Neural-network predictions for known or invented materials (not simulated directly)

Formula, Symmetry, Theory, Predicted band gap [eV]
CaTl2SiS4, #18, ML-hybrid DFT (HSE06), 2.51
CuCdSr2I4Br4, #14, ML-hybrid DFT (HSE06), 1.58
Ni3Cu2Ge, Cmmm, ML-hybrid DFT (HSE06), 0.00
Ni3FeY9Te17, #193, ML-hybrid DFT (HSE06), 0.00